Estimates, from a fitted model

Columns: ML-estimated band gap energy [eV]; ML-estimated average atomic volume [Å³]
CuVP2Se6: 0.84 22.6
hexagonal Na2.85Li0.15Sb (#194): 1.17 28.8
Bi2O11SV2: 2.57 13.36
PbTe0.56Se0.44: 0.22 31.2
O2ScZn: 3.97 12.24
trigonal Cl9Rb3Sb2 (#164): 2.84 31.9
Cu0.01Bi2Te1.6Se0.4S (R-3m): 0.32 30.6
rhombohedral MgCl1.8F0.2 (#166): 7.54 21.3
Gd2Hf2O5S2: 3.41 15.93
S4SiSrZn: 4.14 22.8
CaO4Pr2: 4.72 15.27
Zn2MnN3: 1.38 11.29
Br5Mg2Rb: 5.73 31.3
Tl3.88Cs0.12HgI6: 2.40 38.3
Rb2Bi8Se12.22S0.78: 0.53 30.0
I0.9Br0.1: 1.26 42.7